This document contains no calculations or measurements, only machine-learned estimates of what each named method would give. Some random noise has been added.

The short answer is that the estimated HSE06 binding energy (energy released when two neutral defects form a neutral pair) for the In-on-Ce substitution and the O vacancy on neighbouring sites in CeO2 (Fm-3m) is 1.2 eV.
The estimated HSE06 number for the defect-pair binding energy of monolayer WS2 containing one Ag atom adsorbed on the sheet and As at a site normally held by S as nearest neighbours (remark: all defects neutral) is 2.5 eV.
In this work, the pair binding energy (neutral charge states, negative if unbound) for Co at a site normally held by Zn as a nearest neighbour of Br substituting for S in ZnS at the estimated HSE06 level is about 1.4 eV.
The entry for a single Ta interstitial immediately neighbouring H at a site normally held by Te in zinc-blende ZnTe (remark: all defects neutral) records the estimated HSE06 defect-defect binding energy as 2.0 eV.
The table lists the estimated HSE06 binding energy for F substituting for As in the first coordination shell of Re substituting for Ga in zinc-blende GaAs (remark: all defects neutral) as about 0.2 eV.
We consider a vacancy on the N sublattice adjacent to substitutional Hf on the B site in BN (F-43m), for which the estimated HSE06 binding energy (cost of moving the two defects far apart, all species neutral) is 4.2 eV.
